{"compound": "amorphous Al0.67Si0.14Ca0.13B0.06O1.51", "method": "ML-r²SCAN+rVV10", "remark": "a learned potential made the glass", "density [g/cm³]": 2.89}
{"compound": "amorphous Si0.23Te0.53Se0.24", "method": "ML-r²SCAN+rVV10", "remark": "a learned potential made the glass", "density [g/cm³]": 4.41}
{"compound": "amorphous Co0.86Fe0.14", "method": "ML-r²SCAN", "remark": "a learned potential made the glass", "density [g/cm³]": 8.69}
{"compound": "amorphous Si0.51Hf0.49O2", "method": "ML-r²SCAN+rVV10", "remark": "a learned potential made the glass", "density [g/cm³]": 5.47}
{"compound": "amorphous La0.66Te0.29Ti0.05O1.67", "method": "ML-r²SCAN+rVV10", "remark": "a learned potential made the glass", "density [g/cm³]": 5.88}
{"compound": "amorphous Fe0.71Co0.04P0.25", "method": "ML-r²SCAN", "remark": "a learned potential made the glass", "density [g/cm³]": 7.06}
{"compound": "amorphous La0.48Al0.22Si0.21Hf0.09O1.65", "method": "ML-r²SCAN+rVV10", "remark": "a learned potential made the glass", "density [g/cm³]": 5.31}
{"compound": "amorphous Si90B10 oxynitride with 45% N", "method": "ML-r²SCAN+rVV10", "remark": "a learned potential made the glass", "density [g/cm³]": 2.58}
{"compound": "amorphous hafnium silicon oxynitride (Si/(Hf+Si) = 0.15, N/(N+O) = 0.12)", "method": "ML-r²SCAN+rVV10", "remark": "a learned potential made the glass", "density [g/cm³]": 8.63}
{"compound": "amorphous Nb0.97Al0.03O2.47", "method": "ML-r²SCAN+rVV10", "remark": "a learned potential made the glass", "density [g/cm³]": 4.09}
{"compound": "amorphous Ni0.73Ca0.16W0.04P0.07", "method": "ML-r²SCAN", "remark": "a learned potential made the glass", "density [g/cm³]": 7.09}
{"compound": "amorphous Fe71Nb11B9Ga9", "method": "ML-r²SCAN", "remark": "a learned potential made the glass", "density [g/cm³]": 7.72}
{"compound": "amorphous K28Al25Si24B23 oxide", "method": "ML-r²SCAN+rVV10", "remark": "a learned potential made the glass", "density [g/cm³]": 2.20}
{"compound": "amorphous Y30Hf30Ba20B20 oxide", "method": "ML-r²SCAN+rVV10", "remark": "a learned potential made the glass", "density [g/cm³]": 6.03}
{"compound": "amorphous Nb53Sb17Zr15Al15 oxide", "method": "ML-r²SCAN+rVV10", "remark": "a learned potential made the glass", "density [g/cm³]": 4.62}
{"compound": "amorphous silicon aluminum oxynitride (Al/(Si+Al) = 0.37, N/(N+O) = 0.44)", "method": "ML-r²SCAN+rVV10", "remark": "a learned potential made the glass", "density [g/cm³]": 2.88}
{"compound": "amorphous Bi64Al36 oxynitride with 43% N", "method": "ML-r²SCAN+rVV10", "remark": "a learned potential made the glass", "density [g/cm³]": 6.82}
{"compound": "amorphous Ge0.09Sb0.52Se0.32S0.07", "method": "ML-r²SCAN+rVV10", "remark": "a learned potential made the glass", "density [g/cm³]": 5.37}
{"compound": "amorphous Hf0.87Zr0.09Lu0.02Sc0.02O1.98", "method": "ML-r²SCAN+rVV10", "remark": "a learned potential made the glass", "density [g/cm³]": 9.08}
{"compound": "amorphous Bi0.87Ga0.13", "method": "ML-r²SCAN+rVV10", "remark": "a learned potential made the glass", "density [g/cm³]": 7.51}
{"compound": "amorphous Y45Nb27Al21La7 oxide", "method": "ML-r²SCAN+rVV10", "remark": "a learned potential made the glass", "density [g/cm³]": 4.93}
{"compound": "amorphous Sb0.04Te0.03S0.93", "method": "ML-r²SCAN+rVV10", "remark": "a learned potential made the glass", "density [g/cm³]": 2.32}
{"compound": "amorphous Zr0.54Mg0.46O1.54", "method": "ML-r²SCAN+rVV10", "remark": "a learned potential made the glass", "density [g/cm³]": 4.60}
{"compound": "amorphous Ga0.19Ge0.35Se0.46", "method": "ML-r²SCAN+rVV10", "remark": "a learned potential made the glass", "density [g/cm³]": 4.89}
{"compound": "amorphous hafnium oxynitride (N/(N+O) = 0.09)", "method": "ML-r²SCAN+rVV10", "remark": "a learned potential made the glass", "density [g/cm³]": 9.68}
{"compound": "amorphous La0.85Hf0.15O1.57", "method": "ML-r²SCAN+rVV10", "remark": "a learned potential made the glass", "density [g/cm³]": 6.68}
{"compound": "amorphous Ta0.77Ti0.15Hf0.08O2.39", "method": "ML-r²SCAN+rVV10", "remark": "a learned potential made the glass", "density [g/cm³]": 7.25}
{"compound": "amorphous silicon titanium oxynitride (Ti/(Si+Ti) = 0.35, N/(N+O) = 0.22)", "method": "ML-r²SCAN+rVV10", "remark": "a learned potential made the glass", "density [g/cm³]": 2.92}
{"compound": "amorphous La0.48Nb0.45Hf0.07O1.98", "method": "ML-r²SCAN+rVV10", "remark": "a learned potential made the glass", "density [g/cm³]": 5.79}
{"compound": "amorphous Fe35Co47P7B11", "method": "ML-r²SCAN", "remark": "a learned potential made the glass", "density [g/cm³]": 7.87}
{"compound": "amorphous Se33Si31Sb22Te14", "method": "ML-r²SCAN+rVV10", "remark": "a learned potential made the glass", "density [g/cm³]": 4.29}
{"compound": "amorphous Si45Al29Li26 oxide", "method": "ML-r²SCAN+rVV10", "remark": "a learned potential made the glass", "density [g/cm³]": 2.45}